Output of a DFT surrogate for real and hypothetical materials:

[ML-r2SCAN with hybrid band edges] amorphous Ho2O3 on GaN (remark: a learned potential made the glass; this method failed a lab check; 4f levels left out): electron barrier = 1.23 eV
[ML-r2SCAN+rVV10 with HSE06 band edges] CaSe₃ in P4̄2₁m, #113, Vac_Se, in the growth environment that most promotes this defect (remark: further charges may be stable): formation energy with Fermi level in mid gap = 0.80 eV
[ML-r2SCAN+rVV10 with HSE06 band edges] cubic K₂Pt (111) contacted by hexagonal Ti (0001) (remark: this method failed a lab check): electron barrier = 0.06 eV
[ML-r²SCAN] largely disordered AlIr on a-ZrO₂ (remark: a learned potential made the glass): unrelaxed work of separation = 3.27 J/m²